Estimates, from a fitted model

For each compound: ML-estimated heat of formation [eV/atom]; ML-estimated mean atomic volume [Å³]; ML-estimated Debye temperature [K]; ML-estimated linear expansion coefficient [ppm/K]; ML-estimated thermal conductivity k [W/mK]
AlAu: -0.41, 16.86, 252, 15.4, 51
BiS0.24Se0.76I: -0.36, 31.5, 129, 22.3, 0.58
SrH2Br2O7: -0.84, 13.74, 278, 32.4, 1.1
H8SnO8 (C2/c): -0.98, 8.73, 364, 26.3, 1.8
NaLiH3BrO3: -1.32, 12.64, 305, 28.8, 1.4
GdSeF (P4/nmm, tetragonal): -3.11, 18.73, 305, 12.8, 2.8
FeNb6: -0.02, 17.06, 326, 7.8, 25
Al7O10: -3.49, 8.50, 1040, 5.9, 36
CH4Al(SO4)2: -1.50, 10.36, 449, 21.9, 2.0
CsYS2: -2.17, 28.8, 268, 15.0, 2.3
WPb5O8 (P21/c, monoclinic): -1.49, 17.50, 179, 19.1, 1.0
NaH2ClO: -1.46, 13.69, 328, 30.7, 1.8
ZrCdO3: -2.81, 12.91, 432, 7.9, 5.2
CuSb2: -0.03, 22.9, 238, 13.4, 26
CsIn: -0.27, 44.7, 114, 34.3, 0.80
SCl6: -0.29, 26.9, 154, 37.2, 1.2
Ni2BAl: -0.47, 9.94, 503, 12.1, 37
Sn0.962Nd0.038O2: -2.05, 11.97, 531, 4.0, 50
Cr0.8V0.2Cl2 (Pnnm, orthorhombic): -1.40, 22.7, 215, 19.9, 1.4
Co2BiAs3: -0.23, 17.03, 364, 10.5, 5.1
CuTa2O6: -2.59, 11.36, 435, 5.2, 4.9
Na2TiGa4N2O14: -1.82, 12.15, 425, 14.3, 1.6
Na3Ca3SbCl6: -2.16, 26.3, 282, 27.3, 1.3
NdCu2As3O11: -1.72, 13.06, 383, 7.2, 3.0
Bi2Ge3: 0.02, 25.3, 179, 14.0, 6.7
Hf5Si3: -0.85, 18.22, 354, 8.8, 18
Sr2Zn2CoSn: -0.37, 24.2, 248, 16.4, 1.7
CdH2: 0.17, 12.43, 243, 25.0, 3.7
Zn3S2: -0.67, 18.92, 310, 14.1, 1.8
CeGeO4: -2.84, 12.67, 438, 5.9, 8.0
Ta2Co3S8: -0.84, 17.75, 279, 13.6, 3.0
YbGe2: -0.61, 20.8, 261, 15.7, 14